At the ML-r2SCAN meta-GGA level, the (100) surface plane of Y3Cu3Sb4 (space group I-43d, cubic) (from the bulk band edges) shows an ionization potential of 4.13 eV.

At the ML-HSE06 with spin–orbit coupling level, the junction between GaAs1−xPx (x = 0.625) and InxAl1−xP (x = 0.875), (001) orientation, at the in-plane lattice constant of GaAs (remark: this method failed a lab check) shows an electron barrier from the first layer into the second of -0.19 eV.

At the ML-r2SCAN+rVV10 level, amorphous Si70N14H12O4 at 2.457 g/cm³ (remark: a learned potential made the glass) shows a formation energy of -0.21 eV/atom.

According to ML-r2SCAN meta-GGA, Ti4RhGa3 (space group P4/mmm, tetragonal) has a resistivity at 300 K of 42.8 μΩ cm.

At the ML-r2SCAN+rVV10 level, K2Cd6Te7 (space group P3, trigonal) shows a shear modulus of 10.8 GPa.

At the ML-r2SCAN meta-GGA level, RbY2NbO6 (space group C2/m, monoclinic) shows a predicted band gap of 4.22 eV.

At the ML-r2SCAN meta-GGA level, the Mo3Os/a-ZrO2 interface (remark: a learned potential made the glass) shows a unrelaxed work of separation of 3.04 J/m².

According to ML-r2SCAN+rVV10, Sc2GaHfSe6 (space group C2/m) has a predicted band gap of 0.10 eV.

At the ML-r2SCAN meta-GGA level, Si3VW4 (space group P4/mmm, tetragonal) shows a bulk modulus of 266 GPa.

At the ML-r2SCAN meta-GGA level, the (110) surface plane of NaRhReO4 (space group Imma, orthorhombic) shows an ionization potential of 3.90 eV.

According to ML-r2SCAN meta-GGA, YGdGa2 (space group Cmcm) has a resistivity at 300 K of 66 μΩ cm.

At the ML-r2SCAN with HSE06 band edges level, the TaCr2/ZnS(110) contact (remark: this method failed a lab check) shows an electron barrier of 1.09 eV.

According to ML-r2SCAN+rVV10, Sr14PPt7Cl45 (space group P-31m, trigonal) has an electron effective mass of 6.2 m_e.

According to ML-HSE06 hybrid DFT, B14H14ClF3O2 (space group P-1) has a predicted band gap of 5.40 eV.

At the ML-r2SCAN meta-GGA level, a neutral zinc vacancy in Pd2HfZn (space group Fm-3m, cubic) (Zn-rich conditions) shows a formation energy of 1.74 eV.

At the ML-r2SCAN meta-GGA level, the (100) surface plane of Nd3GaC (space group Pm-3m, cubic) shows a work function of 2.78 eV.